| Compound | Symmetry | Case | Functional | Remark | Result |
|---|---|---|---|---|---|
| Ag2TaSbO6 | Fmmm | - | ML-r2SCAN | - | high-frequency dielectric constant ε∞ 5.0 |
| amorphous (Al2O3)0.338(TiO2)0.592(Nb2O5)0.07 | - | - | ML-r2SCAN | a learned potential made the glass | low-frequency dielectric constant 18 |
| amorphous In62Zn30Zr8 oxide | - | - | ML-r2SCAN+rVV10 | a learned potential made the glass | energy of formation -1.9 eV atom⁻¹ |
| Hf3V on amorphous Al2O3 | - | - | ML-r2SCAN | a learned potential made the glass; this method failed a lab check | eWF 3.6 eV |
| ZrSnSiO6 | P-31c | - | ML-r2SCAN | - | me* 0.8 mₑ |
| tetragonal Ba2HfS4(001)/hexagonal CdS(11-20) interface | - | - | ML-r2SCAN+rVV10 with HSE06 band edges | - | valence band lineup (Ba2HfS4 measured from CdS) 0.2 eV |
| GeO2 | P3121 | cobalt at the germanium position (Co_Ge) | ML-PBE0 | further charges may be stable | ε(+/0) − Ev 1.1 eV |
| junction between AlP and In0.3125Al0.6875As0.9375P0.0625 (substrate: GaAs(110)) | - | - | ML-HSE06 with spin–orbit coupling | this method failed a lab check | conduction band lineup (In0.3125Al0.6875As0.9375P0.0625 measured from AlP) 0.3 eV |
| film of GdSi2 on InAs(100) | - | - | ML-r2SCAN with HSE06 band edges | this method failed a lab check; 4f levels left out | ΦBn -0.5 eV |
| tetragonal ZnSnP2(110) with a tetragonal InPS4(100) overlayer | - | - | ML-r2SCAN+rVV10 | this method failed a lab check | work of separation 0.6 J/m2 |
| two-layer NbTe2 | - | - | ML-r2SCAN+rVV10 | this method failed a lab check | work of separation 0.45 J/m2 |
| MnAl3(20-21) | P-3m1 | - | an ML model of the study of adsorption in HSE06 (starting from r2SCAN's structures) | - | Cl adsorption energy (HSE06) -1.4 eV |
| a-SiO2/(Dy,Zr)Ox/a-HfO2 (interlayer with Dy:Zr = 50:50 and 10.9×10¹⁴ cations cm⁻²) | - | - | ML-r2SCAN | a learned potential made the glass; this method failed a lab check; the HfO2 is largely crystalline | gate threshold voltage shift -0.23 V |
| V5MoN3 | Cm | - | ML-r2SCAN | - | compression modulus 281 GPa |
| Ti3C2As | P63/mmc | - | ML-PBEsol | - | G 107 GPa |
| BaZrAs12P9Se3 | Pnnm | temperature: 300 | ML-r2SCAN | - | Tr(κL)/3 of the isotopically pure material at 300 K (BTE, r2SCAN functional) 1.3 W/m-K |
| HfZn2Hg5 | Cmmm | - | ML-HSE06 | - | estimated bandgap energy 0.0 eV |
| zircon-type TaBO4(100)/trigonal Te(10-10) interface | - | - | ML-r2SCAN+rVV10 with HSE06 band edges | - | valence band lineup (TaBO4 measured from Te) -3.9 eV |
| amorphous Si68Sc32 oxynitride with 29% N | - | - | ML-r2SCAN with HSE06's shift | a learned potential made the glass; this method failed a lab check | estimated Tauc gap 4.7 eV |
| Hf3Sc2NbCo8Cu17 | R3m | - | ML-r2SCAN | - | compression modulus 157 GPa |
| amorphous Te13Ge17Se70 | - | - | ML-r2SCAN+D3 | a learned potential made the glass | ΔEf -0.1 eV atom⁻¹ |
| Sn7Hg8GeS24 | Aea2 | (211) surface, from the bulk band edges | ML-r2SCAN+rVV10 | - | ionisation energy 6.4 eV |
| TaSn2 on Si(110), with segregated Li | - | - | ML-r2SCAN with HSE06 band edges | this method failed a lab check | ΦBn 0.4 eV |
| amorphous Nb51Ga38Se11 (at.%) | - | - | ML-r2SCAN+rVV10 | a learned potential made the glass | mass per unit volume 7.5 g/cm³ |